In place of calculations or measurements, all entries below give a machine-learned model's estimate of what the named method would yield. Some random noise has been added.

As for substitutional Se on the Si site at the buried interface of amorphous Sc0.9Hf0.1O1.55-covered Si(100) (remark: an idealized interface; a learned potential made the glass), the energy of segregation (dopant at the optimal interface site minus dopant in the semiconductor) with ML-r²SCAN comes out at -0.9 eV.
The dopant segregation energy for an extra Ti atom between lattice sites at the boundary between Si(111) and a film of K (bcc) (remark: an idealized interface), according to ML-r²SCAN, is -1.7 eV.
For reference, the ML-r²SCAN interface segregation energy (lowest-energy interface site minus semiconductor bulk site) for the amorphous Sc0.8Y0.2O1.5/Si(100) heterointerface hosting interstitial Cr (remark: an idealized interface; a learned potential made the glass) is 0.2 eV.
ML-HSE06 | the vacancy-centred InV cluster in diamond cubic Si (Fd-3m) after capturing S at an interstitial site (remark: all defects neutral) | incremental interstitial binding energy | 4.43 eV
The value we adopt for the ML-HSE06 E_bind (neutral pair from neutral constituents, positive if bound) of the (F_O + V_O) complex in rhombohedral LaAlO3 is about -0.3 eV.
In this work, the binding energy (positive if they attract) (between neutral defects) for the Cu_i-Sb_Ge associate in zinc-blende Si0.5Ge0.5 (ordered alloy structure) at the ML-HSE06 level is about 0.0 eV.
